Estimated by a model fitted to DFT

At the ML-r2SCAN+rVV10 level, CoAl(110) on Ti2N(101) (anti-rutile structure) (remark: this method has passed no lab check, and failed one on pairs that react) shows an interface separation energy of 3.11 J/m^2.
At the ML-r2SCAN+rVV10 level, the Ho2O2Se (0001) (P-3m1)/Bi2Te2S (0001) (R-3m) interface shows a work of separation per unit area of 0.27 J/m^2.
According to ML-r2SCAN+rVV10, the W2B (001) (I4/mcm)/YCu5 (10-10) (P6/mmm) interface has a work of separation per unit area of 3.85 J/m^2.
According to ML-r2SCAN+rVV10, the TiSi2 (010) (Fddd)/SrCl2 (111) (Fm-3m) interface (remark: this method failed a lab check: work of separation) has a work of separation per unit area of 0.77 J/m^2.
According to ML-r2SCAN+rVV10, the SrRuO3 (100) (Pnma)/VFeSb (110) (F-43m) interface (remark: this method failed a lab check: work of separation) has a work of separation per unit area of 3.06 J/m^2.
According to ML-r2SCAN+rVV10, I41md TaAs(001) on Pnma CaTiO3(100) (remark: this method failed a lab check: work of separation) has a work of separation per unit area of 1.61 J/m^2.
According to ML-r2SCAN+rVV10, Pm-3m ZrRu(111) on P6/mmm YSi2(11-20) has a work of separation per unit area of 3.9 J/m^2.
According to ML-r2SCAN+rVV10, Fm-3m Al(100) on Fddd TiSi2(010) has a work of separation per unit area of 2.45 J/m^2.